{"compound": "bixbyite Dy₂O₃(110) on top of monoclinic Al₂O₃(100)", "method": "ML-r²SCAN+rVV10 with HSE06 band edges", "remark": "4f levels left out", "valence band offset ΔE_v (positive if lower in Al₂O₃) [eV]": 0.44}
{"compound": "orthorhombic Sb₂Se₃(100) on top of SiO₂(100) (I4̄2d)", "method": "ML-r²SCAN+rVV10 with HSE06 band edges", "valence band offset ΔE_v (positive if lower in SiO₂) [eV]": 3.75}
{"compound": "hexagonal GaN(112̄0) on top of tetragonal Sr₄As₂O(001)", "method": "ML-r²SCAN+rVV10 with HSE06 band edges", "valence band offset ΔE_v (positive if lower in Sr₄As₂O) [eV]": -1.46}
{"compound": "orthorhombic K₂Se₃(010) on top of rhombohedral double perovskite Ba₂BiSbO₆(011̄2)", "method": "ML-r²SCAN+rVV10 with HSE06 band edges", "valence band offset ΔE_v (positive if lower in Ba₂BiSbO₆) [eV]": -0.04}
{"compound": "I4/mmm Ca4Sb2O(001) on Fm-3m SrH2(110)", "method": "ML-r²SCAN+rVV10 with HSE06 band edges", "valence band offset ΔE_v (positive if lower in SrH₂) [eV]": 2.30}
{"compound": "I4/mmm Bi2O2Se(101) on Cmcm BaPdS2(110)", "method": "ML-r²SCAN+rVV10 with HSE06 band edges", "valence band offset ΔE_v (positive if lower in BaPdS₂) [eV]": -0.31}
{"compound": "rhombohedral NaErS₂(101̄4) on top of orthorhombic antiperovskite Ba₃GeO(010)", "method": "ML-r²SCAN+rVV10 with HSE06 band edges", "remark": "4f levels left out", "valence band offset ΔE_v (positive if lower in Ba₃GeO) [eV]": -2.75}
{"compound": "palmierite-type Ba₃V₂O₈(011̄2) on top of orthorhombic LaGaO₃(100)", "method": "ML-r²SCAN+rVV10 with HSE06 band edges", "valence band offset ΔE_v (positive if lower in LaGaO₃) [eV]": -0.27}
{"compound": "hexagonal BN(0001) on top of cubic ZnSe(110)", "method": "ML-r²SCAN+rVV10 with HSE06 band edges", "valence band offset ΔE_v (positive if lower in ZnSe) [eV]": -0.61}
{"compound": "tetragonal BiOF(001) on top of cubic CsCl(110)", "method": "ML-r²SCAN+rVV10 with HSE06 band edges", "valence band offset ΔE_v (positive if lower in CsCl) [eV]": -0.45}
{"compound": "α-NaFeO2-type KBiS₂(101̄4) on top of hexagonal AlN(112̄0)", "method": "ML-r²SCAN+rVV10 with HSE06 band edges", "valence band offset ΔE_v (positive if lower in AlN) [eV]": 0.53}
{"compound": "orthorhombic RbO(011) on top of hexagonal WS₂(0001), fit 2", "method": "ML-r²SCAN+rVV10 with HSE06 band edges", "valence band offset ΔE_v (positive if lower in WS₂) [eV]": 0.41}